These calculated values have been blurred a little, so none is exact.

The value we adopt for the approximate r2SCAN E$_{seg}$ (relative to bulk In$_{0.5}$Ga$_{0.5}$P) of Fe_Al, Fe_Ga or Fe_In at the In$_{0.5}$Al$_{0.5}$P/In$_{0.5}$Ga$_{0.5}$P(001) interface (1.55×10¹⁴ atoms/cm²) is about 0.00 eV.
For reference, the approximate HSE06 ΔE$_{seg}$ (bulk Si → interface) for S in place of Ge or Si at the interface of Si on Si0.75Ge0.25(001) (1.66×10¹⁴ per cm²) (remark: the alloy is an ordered stand-in) is about 0.0 eV.
The approximate HSE06 value of the E$_{seg}$ (relative to bulk In$_{0.25}$Ga$_{0.75}$As) for Si in place of Ga or In at the interface of In0.25Ga0.75As on GaAs(001) (1.56×10¹⁴ per cm²) is -0.01 eV.
For Zn substituting for Ge or Si at the interface between Si$_{0.5}$Ge$_{0.5}$ and the Ge(001) substrate (1.55×10¹⁴ atoms/cm²) (remark: the alloy is an ordered stand-in), the E$_{seg}$ (relative to bulk Si$_{0.5}$Ge$_{0.5}$) expected from approximate HSE06 is about -0.35 eV.
